Neither calculated nor measured, every value below is a machine-learned model's estimate of what the named method would find. Some random noise has been added.

This section concerns As on Si's site next to W on Si's site in diamond cubic Si (Fd-3m), whose Eb for neutral defects (> 0 is attractive) in surrogate HSE is 1.79 eV.
The table lists the surrogate HSE binding energy Eb (positive = bound) for neutral pair from neutral constituents for Ru_i-Zn_Ge in zincblende SiGe (an ordered alloy) as about 1.7 eV.
As for the complex formed when the Mo interstitial joins a monovacancy with four Sn substituted in its first shell in diamond-cubic Ge (Fd-3m) (remark: all defects neutral), the incremental interstitial binding energy with surrogate HSE comes out at 1.8 eV.
The predicted neutral-interstitial binding energy for the complex formed when a single vanadium interstitial joins a monovacancy with four Be substituted in its first shell in diamond cubic Si, using surrogate HSE, is 2.16 eV.
For a Cd-on-Si substitution paired with a Bi-on-Si substitution (CdSi–BiSi) in zinc blende Si0.5Ge0.5 (F-43m, no. 216, an ordered alloy), surrogate HSE gives the pair binding energy (neutral pair from neutral constituents, energy released on pairing) as 1.35 eV.
The short answer is that the surrogate r²SCAN work of separation (relaxed separated slabs minus the joined interface, per unit area, with the impurity on its preferred side) for the Al(111)/B-terminated TaB2(0001) stack with a sheet density of 5.2e14 Mg atoms per cm² between the layers (remark: not checked against measurements) is 1.3 J m⁻².
The interface segregation energy (referenced to the dopant inside the semiconductor, negative if the best interface site attracts it) for the Pd/Si(111) heterointerface hosting the H_i defect (remark: an idealized interface), according to surrogate r²SCAN, is about -0.4 eV.
The surrogate HSE result for the binding energy (positive if they attract) (between neutral defects) of the B–Co complex (B_Sc–Co_i) in cubic scandium sesquioxide (No. 206) is about 2.7 eV.
At the surrogate HSE level, the defect binding energy (pair and separate parts all uncharged, positive means bound) for the defect formed when a vacant Mo site captures the Sc adatom in ML MoSe2 is 6.2 eV.
Evaluating the separation energy per unit area (after relaxation, impurity kept on the side that minimizes the energy) for Ir(111) on Ta2O5(111) with 2.0e14 atoms/cm² of Cl between them (remark: this method failed a lab check: a work of adhesion's change between two substrates) with surrogate r2SCAN+rVV10 gives about 0.40 J m⁻².
Note that the surrogate r²SCAN interface segregation energy for interstitial Na located at the Si(100)/a-Y0.8Al0.2O1.5 boundary (remark: an idealized interface; a learned potential made the glass) is about -2.7 eV.
